Estimates, from a fitted model

For each compound: ML-estimated forbidden gap [eV]; ML-estimated coefficient of thermal conductivity [W/(cm K)]; ML-estimated mean atomic volume [Å³/atom]
Sc4Bi1.98Er0.02O9 = 3.08 0.0279 13.49
CaSbNO2 (Pnma) = 2.73 0.0289 15.47
Rb2Hg3S4 = 2.64 0.0054 27.5
Rb2IrCl5.3F0.7 = 1.50 0.0066 26.7
K2In2Sb2Se9 = 1.69 0.0067 29.9
K0.8Fe1.6Se0.16S1.84 = 0.60 0.0201 21.6
In4Fe2HgHS9 = 1.49 0.0113 21.2
CaS0.05O0.95 = 6.22 0.152 14.36
AgAl0.9Ga0.1S2 = 3.22 0.0077 20.9
KInH8O12Cl4 = 5.72 0.0097 12.92
MgCoSF = 1.69 0.0470 13.36
Li3MgMnN3 = 1.27 0.057 9.93
Na2CdSnTe4 = 1.11 0.0057 31.3
Sn0.8Zr0.2Te2 = 0.31 0.0078 31.5
Cs3Nb3(AlO6)2 = 4.47 0.0133 17.32
Zn0.95Cu0.05O = 3.13 0.168 11.88